Machine-learning estimates, not calculations

rhombohedral CdCN2 (11-20)/TiO2 (110) (P42/mnm) stack; estimated r2SCAN+rVV10; W_sep 0.55 J/m2
Fm-3m RbF(100) on I-4 Cu2ZnGeTe4(001); estimated r2SCAN+rVV10; W_sep 0.45 J/m2
Pt(001) on YAlO3(010) (orthorhombic perovskite structure); estimated r2SCAN+rVV10 (remark: this method failed a lab check: a work of adhesion's change between two substrates); W_sep 2.41 J/m2
Fm-3m HfN(100) on C2/c GdNbO4(110); estimated r2SCAN+rVV10 (remark: this method failed a lab check: work of separation); W_sep 1.62 J/m2